Learned estimates of DFT results (not first-principles results):

Calculations on BeTe<sub>3</sub>Zr (P6<sub>3</sub>/mmc, No. 194) with ML-r²SCAN+rVV10 yield a formation enthalpy of -0.63 eV per atom.

Calculations on a-W<sub>0.52</sub>B<sub>0.33</sub>Hf<sub>0.15</sub> with ML-r2SCAN (remark: a learned potential made the glass; the modulus is about 15% above a fully relaxed glass's) yield a Young's modulus E of 259 GPa.

Calculations on SnS(100) [Pnma] covered by SrO<sub>2</sub>(001) [I4/mmm] with ML-r²SCAN+rVV10 with HSE06 band edges yield a hole barrier from the film into the substrate of -1.40 eV.

Calculations on a MgCu<sub>2</sub>(111) [Fd-3m]/TiIr<sub>3</sub>(111) [Pm-3m] stack with ML-r²SCAN+rVV10 (remark: this method failed a lab check) yield a work of separation W<sub>sep</sub> of 4.12 J/m².

Calculations on amorphous Sb80Mg12Al8 oxide with ML-r²SCAN with HSE06's shift (remark: a learned potential made the glass; this method failed a lab check) yield a predicted band gap energy by the Tauc method of 2.97 eV.

With ML-r2SCAN, we obtain for the (001) face of AuLa<sub>4</sub>Sr (Pmma, No. 51) a surface energy σ of 0.56 J/m².

With ML-r2SCAN, we obtain for the (113) surface of VRh2Pt (Amm2) a surface energy σ of 2.37 J/m².

Calculations on the In<sub>x</sub>Ga<sub>1−x</sub>P (x = 0.1875)/GaAs<sub>1−x</sub>Sb<sub>x</sub> (x = 0.25) interface, coherently strained to (001)-oriented Si<sub>0.5</sub>Ge<sub>0.5</sub> with ML-HSE06 with spin–orbit coupling (remark: this method failed a lab check) yield an electron barrier from the first layer into the second layer of -0.13 eV.

Calculations on the (510) surface of Na4HgBi2 (C2221) with ML-r²SCAN+rVV10 yield an ionization energy of 3.33 eV.

With ML-r²SCAN+rVV10, we obtain for non-crystalline Ta<sub>0.45</sub>Y<sub>0.38</sub>Al<sub>0.11</sub>Si<sub>0.06</sub>O<sub>1.98</sub> (remark: a learned potential made the glass) a Young's modulus E of 105 GPa.

With ML-HSE06, we obtain for F<sub>6</sub>FeHf (Immm, No. 71) an ε<sub>∞</sub> of 2.02.

Calculations on Cu2CdSiSrS3 (Cm) with ML-r2SCAN yield a static ε<sub>r</sub> of 13.9.

Calculations on the (001) surface of La4InAlTiSn4O20 (P-1) with ML-r2SCAN yield an ionization energy of 6.07 eV.

Calculations on F vacancy diffusion in F<sub>2</sub>O<sub>9</sub>Rb<sub>2</sub>Sb<sub>2</sub>Se<sub>3</sub> (Cm, No. 8) (ion charge: -1, path: the easiest) with ML-HSE06 on a learned potential's paths yield a migration energy of 0.49 eV.

With ML-r²SCAN+rVV10 with HSE06 band edges, we obtain for the Rh(001)–TiO2-ended BaTiO<sub>3</sub>(001) (cubic perovskite type) interface a φ<sub>Bn</sub> of 0.39 eV.

Calculations on S<sub>11</sub>SrV<sub>6</sub> (P6<sub>3</sub>/mmc, No. 194) with ML-r²SCAN+U yield an average linear thermal expansion coefficient at room temperature of 12.5 ×10⁻⁶ K⁻¹.

Calculations on PSbSnZn (I2<sub>1</sub>2<sub>1</sub>2<sub>1</sub>, No. 24) with ML-GW (G₀W₀@r²SCAN) yield a predicted electronic band gap of 0.62 eV.

With ML-r2SCAN, we obtain for AuTi2Ir3 (P4/mmm) a formation enthalpy of -0.70 eV per atom.

Calculations on AgPd<sub>9</sub>Zn<sub>2</sub> (P4/mmm, No. 123) with ML-r2SCAN yield a formation enthalpy of -0.22 eV per atom.

Calculations on AgSe<sub>2</sub>Zr (P-3m1, No. 164) with ML-r2SCAN yield a predicted electronic band gap of 0.00 eV.

Calculations on ZnAl<sub>2</sub>Se<sub>4</sub>(100) [I-4] contacted by SrPd<sub>2</sub>(111) [Fd-3m] with ML-r²SCAN+rVV10 with HSE06 band edges (remark: this method failed a lab check) yield a φ<sub>Bn</sub> of 1.11 eV.

Calculations on AlN/Mg0.125Cd0.1875Zn0.6875O on GaN(0001) with ML-HSE06 with spin–orbit coupling (remark: this method failed a lab check) yield an electron barrier from the first layer into the second layer of -1.58 eV.

With ML-r2SCAN, we obtain for Zr on amorphous HfSiO4 with 4.5 O/nm² between them (remark: a learned potential made the glass) a work per unit area to separate the interface without relaxation of 2.34 J/m².

With ML-r²SCAN+rVV10 with HSE06 band edges, we obtain for MnTe(11-20) [P6<sub>3</sub>/mmc] contacted by Pb(110) [Fm-3m] (remark: this method failed a lab check) a φ<sub>Bn</sub> of 0.65 eV.

Calculations on AuTa (P4/nmm, No. 129) with ML-PBEsol yield a compression modulus of 208 GPa.

Calculations on the (010) face of BaCa<sub>4</sub>Pd<sub>2</sub> (Ima2, No. 46) with an ML model of the study of adsorption in HSE06+D4 (starting from r²SCAN's structures) yield an E<sub>ads</sub> of CH<sub>3</sub> (HSE06+D4) of 0.05 eV.

Calculations on AlTaCl8 (Cmcm) with ML-r²SCAN+rVV10 yield a conduction-band effective mass of 7.2 mₑ.

With ML-r²SCAN with HSE06 band edges, we obtain for PdBi2 on SiGe(110) (remark: this method failed a lab check) a φ<sub>Bn</sub> of 0.77 eV.

Calculations on largely disordered NiPb on a-HfSiO<sub>4</sub> with ML-r2SCAN (remark: a learned potential made the glass) yield a work per unit area to separate the interface without relaxation of 0.23 J/m².

Calculations on amorphous Fe72Si13Ca10La5 oxide with ML-r²SCAN with HSE06's shift (remark: a learned potential made the glass; this method failed a lab check) yield a predicted band gap energy by the Tauc method of 4.09 eV.

Calculations on amorphous P46La28W26 oxide with ML-r²SCAN+rVV10 (remark: a learned potential made the glass) yield a Young's modulus E of 44.6 GPa.

Calculations on the neutral Rh vacancy in CoIrMo<sub>2</sub>Pt<sub>2</sub>Rh<sub>2</sub> (P3m1, No. 156) (under rhodium-rich conditions) with ML-r2SCAN yield an E<sub>f</sub> of 2.09 eV.